ML-DFT (r2SCAN) predicts that Sc$_3$RuC$_4$/α-Ga$_2$O$_3$(11$\bar{2}$0) has an energy per unit interface area of -4.35 J/m^2. ML-DFT (r2SCAN) gives VSb$_2$/InAlAs$_2$(001) an energy per unit interface area of 0.79 J/m^2. ML-DFT (r2SCAN) gives ErPt$_2$/Ga$_2$AsP(110) an energy per unit interface area of 0.46 J/m^2. ML-DFT (r2SCAN) gives TiSe/diamond(111) an energy per unit interface area of 3.21 J/m^2. ML-DFT (r2SCAN) gives LaSe/GaAs(110) an energy per unit interface area of 0.44 J/m^2. ML-DFT (r2SCAN) gives NbC/InP(110) an energy per unit interface area of 0.68 J/m^2. ML-DFT (r2SCAN) gives Pd2Ga on InAlAs2(001) an energy per unit interface area of 0.81 J/m^2. ML-DFT (r2SCAN) predicts that Ti$_2$Pd$_3$/AlN(0001) has an energy per unit interface area of 1.93 J/m^2. ML-DFT (r2SCAN) gives Pt$_3$Zn/Ga$_2$AsP(110) an energy per unit interface area of 0.07 J/m^2. ML-DFT (r2SCAN) gives RhBi/CdZnTe$_2$(110) an energy per unit interface area of 0.51 J/m^2. ML-DFT (r2SCAN) predicts that MoB on InGaAs2(001) has an energy per unit interface area of 1.85 J/m^2. ML-DFT (r2SCAN) gives RhSi/6H-SiC(0001) an energy per unit interface area of 1.74 J/m^2.